Estimated by a model fitted to DFT

| crystal | theory | remark | work of separation [J/m²] |
|---|---|---|---|
| LuMg(100) on a gallium arsenide (100) substrate | surrogate r2SCAN+rVV10 | this method failed a lab check: work of separation | 3.38 |
| yttrium scandate (110) on a ScAl₃N₄(010) [wurtzite (11-20)] substrate | surrogate r2SCAN+rVV10 | - | 2.57 |
| Nb₃B₄(001) on a PrMg₂(111) substrate | surrogate r2SCAN+rVV10 | - | 2.91 |
| zirconium nitride (100) on a zinc tin antimonide (100) substrate | surrogate r2SCAN+rVV10 | this method failed a lab check: work of separation | 0.95 |
| silver(111)–beryllium oxide (11−20) interface | surrogate r2SCAN+rVV10 | this method failed a lab check: a work of adhesion's change between two substrates | 0.51 |
| Sn(100) on MoC(10−11) (tungsten carbide structure) | surrogate r2SCAN+rVV10 | this method has passed no lab check, and failed one on pairs that react | 2.47 |
| titanium aluminide (101)–O-terminated PdCoO₂(0001) interface | surrogate r2SCAN+rVV10 | this method has passed no lab check, and failed one on pairs that react | 4.96 |
| platinum(111) on a barium trisulfide (001) substrate | surrogate r2SCAN+rVV10 | this method failed a lab check: work of separation | 1.45 |
| titanium monoxide (201) on a nickel monoaluminide (110) substrate | surrogate r2SCAN+rVV10 | - | 2.32 |
| Hf₃AlN(001) on a rhodium(110) substrate | surrogate r2SCAN+rVV10 | - | 5.16 |
| Fm-3m Au(100) on Fm-3m Rh(111) | surrogate r2SCAN+rVV10 | - | 3.18 |
| P3221 SiO2(10-10) on P21/m ZrSe3(001) | surrogate r2SCAN+rVV10 | - | 0.46 |
| lead(001)–YB-terminated yttrium diboride (11−21) interface | surrogate r2SCAN+rVV10 | this method has passed no lab check, and failed one on pairs that react | 1.3 |
| tin(100)–Ta-terminated ditantalum nitride (10−11) interface | surrogate r2SCAN+rVV10 | this method has passed no lab check, and failed one on pairs that react | 3.18 |
| LiPd(0001) on a Sr₄As₂O(101) substrate | surrogate r2SCAN+rVV10 | this method failed a lab check: work of separation | 1.42 |
| manganese dioxide (100) on a bismuth oxyselenide (112) substrate | surrogate r2SCAN+rVV10 | - | 0.75 |
| aluminum nitride (11-20) on a silicon disulfide (100) substrate | surrogate r2SCAN+rVV10 | - | 0.43 |
| R-3m HgIn(01-12) on Fm-3m Rb2Se(111) | surrogate r2SCAN+rVV10 | this method failed a lab check: work of separation | 0.5 |
| molybdenum(100) on a lanthanum monoselenide (100) substrate | surrogate r2SCAN+rVV10 | - | 2.19 |
| tantalum hemicarbide (0001) on a zinc fluoride (100) substrate | surrogate r2SCAN+rVV10 | this method failed a lab check: work of separation | 2.49 |
| iron platinum (101) on a Bi₂TeO₆(010) substrate | surrogate r2SCAN+rVV10 | this method failed a lab check: work of separation | 1.39 |
| P-31m Ta2N(10-10) on P63/mmc AlTi4N3(0001) | surrogate r2SCAN+rVV10 | - | 4.49 |
| molybdenum monocarbide (10-10) on a LaMg(100) substrate | surrogate r2SCAN+rVV10 | - | 4.1 |
| gallium arsenide (110) on a Ba₃As₂O₈(0001) substrate | surrogate r2SCAN+rVV10 | - | 0.33 |